Machine-learning estimates, not calculations

BN (space group F-43m), Cd migration by the vacancy mechanism, zinc-blende, on B's site, paired with a vacancy of B, charge -4; estimated HSE06; migration energy 3.35 eV